compound & space group & case & theory & remark & ionization potential [eV] \\
\hline
TlSbO$_3$ & P6$_3$22 & (11-22) surface, from the bulk band edges & ML-r2SCAN+rVV10 & - & 6.06 \\
PtIr$_3$Cu$_4$RbS$_9$ & Cc & (100) surface, from the bulk band edges & ML-HSE & - & 4.61 \\
Ag3VTe2Se2 & Cmm2 & (100) surface, from the bulk band edges & ML-r2SCAN+rVV10 & - & 4.51 \\
BiSiS$_3$ & R-3 & (21-34) surface, from the bulk band edges & ML-r2SCAN+rVV10 & - & 5.54 \\
Mn$_3$ZnO$_4$ & Pmm2 & (010) surface, from the bulk band edges & ML-r²SCAN & - & 4.46 \\
AlCoO$_3$ & R3c & (11-20) surface, from the bulk band edges & ML-HSE & - & 8.51 \\
Gd2NiO4 & Cmce & (100) surface, from the bulk band edges & ML-r²SCAN & - & 5.21 \\
C$_{16}$H$_{10}$Fe$_4$O$_{12}$S$_4$ & P-1 & (010) surface, from the bulk band edges & ML-r2SCAN+rVV10 & - & 5.50 \\
Sc2Ti2O7 & C2/m & (001) surface, from the bulk band edges & ML-r²SCAN & - & 7.74 \\
SnTeO$_4$ & C2/c & (11-1) surface, from the bulk band edges & ML-r²SCAN & - & 6.34 \\
ordered In$_{0.75}$Al$_{0.25}$Sb & P-43m & (100) surface, from the bulk band edges & ML-r2SCAN+rVV10 & - & 4.57 \\
lithium hexahydroxostannate (Li$_2$Sn(OH)$_6$) & P-31m & (0001) surface, from the bulk band edges & ML-r2SCAN+U & - & 5.86 \\
bismuth iron oxide (BiFeO$_3$) & Pnma & (100) surface, from the bulk band edges & ML-r2SCAN+U & - & 5.98 \\
Hf$_7$LaAsS$_8$O$_{14}$ & P3m1 & (10-11) surface, from the bulk band edges & ML-r2SCAN+rVV10 & - & 5.76 \\
TmCuTe2 & R-3m & (01-11) surface, from the bulk band edges & ML-HSE & 4f levels left out & 5.03 \\
In$_2$SrBa$_2$O$_6$ & I4/mmm & (001) surface, from the bulk band edges & ML-r²SCAN & - & 4.16 \\